Estimates, from a fitted model

# ML-estimated bulk modulus [gigapascals]; ML-estimated thermal conductivity [W/(m K)]; ML-estimated formation enthalpy [eV/atom]
SiAu 113 34.0 -0.05
YbFe6Ir2 162 12.9 -0.19
Sr0.92Fe4Sb6.3Sn5.7 74 1.97 -0.17
Nb0.95Ta0.05N 302 49.2 -1.16
CsNi2I5 14.1 0.77 -0.65
PSe2 15.7 2.84 -0.16
LiScF4 75 5.3 -3.93
LaCa0.79Ga0.21O3 117 2.19 -3.31
LuV8.3Ga3.7 142 8.4 -0.28
Na3RhF6 43.8 1.85 -2.55
Mg4Si2O7(ONa)2 100 3.90 -3.01
ZnCuAs [P-62m] 84 9.2 -0.17
ScAg3F6 58 0.89 -2.36
Li2HoIn 45.4 25.1 -0.36
Tm6Si2Ru6O25 184 2.87 -2.59
Rb2Tb4Ti4PbO17 142 1.36 -3.19
AgCoTe2 68 11.8 -0.17
S8Sr3V2 38.9 1.01 -1.57
Cu8Nb6O23 74 3.11 -1.96
YNi3P 147 10.0 -0.83
Ba2Ca2P2O [I4/mmm] 53 1.18 -1.82
Nb0.14Sn0.86B2 [P6/mmm] 132 27.1 -0.02
CePd3Si 108 7.0 -0.89
HfSc2O5 [P2_1/c] 173 6.3 -3.90